Surrogate-model predictions

ML-r²SCAN+rVV10 predicts that Pm-3m ScPt(110) on P31c Si3N4(10-10) (remark: this method failed a lab check: work of separation) has a work of separation of 3.14 J/m². ML-r²SCAN+rVV10 gives P-31m Ta2N(11-2-1) on Imm2 Cu2GeTe3(010) a work of separation of 2.06 J/m². ML-r²SCAN+rVV10 predicts that orthorhombic ScSi(010)/MgCu2-type YPt2(111) has a work of separation of 3.07 J/m². ML-r²SCAN+rVV10 gives C2/m HgCdO2(11-1) on Cmcm DyCl3(001) a work of separation of 0.33 J/m². ML-r²SCAN+rVV10 gives TiN(001)/rutile-structured IrO2(100) (remark: this method has passed no lab check, and failed one on pairs that react) a work of separation of 2.75 J/m². ML-r²SCAN+rVV10 gives tetragonal Ba2ZnN2(001)/monoclinic Al2O3(100) a work of separation of 0.55 J/m². ML-r²SCAN+rVV10 gives cubic RuAl(111)/tetragonal Ti5Te4(110) a work of separation of 2.91 J/m². ML-r²SCAN+rVV10 predicts that monoclinic Cu6Sn5(100)/tetragonal La2Pd2O5(111) (remark: this method failed a lab check: work of separation) has a work of separation of 1.67 J/m². ML-r²SCAN+rVV10 predicts that face-centered cubic Au(111)/cubic ThO2(111) (remark: this method failed a lab check: work of separation) has a work of separation of 0.85 J/m². ML-r²SCAN+rVV10 gives body-centered cubic Ta(100)/cubic perovskite RbGeI3(110) (remark: this method failed a lab check: work of separation) a work of separation of 2.25 J/m². ML-r²SCAN+rVV10 gives hexagonal La(0001)/monoclinic Ba3P14(010) (remark: this method failed a lab check: work of separation) a work of separation of 2.01 J/m². ML-r²SCAN+rVV10 predicts that R-3m Bi4Se3(0001) on Pnma Ni2Ge(101) has a work of separation of 1.25 J/m². ML-r²SCAN+rVV10 predicts that spinel MgSc2S4(100)/tetragonal BaO2(001) has a work of separation of 0.6 J/m². ML-r²SCAN+rVV10 predicts that hexagonal Re(0001)/tetragonal WB(001) has a work of separation of 5.44 J/m². ML-r²SCAN+rVV10 predicts that cubic LaMg2(100)/monoclinic Ni3Sn4(001) has a work of separation of 2.1 J/m². ML-r²SCAN+rVV10 gives Ti(0001) on SrO(110) (rock salt structure) (remark: this method failed a lab check: a work of adhesion's change between two substrates) a work of separation of 2.28 J/m².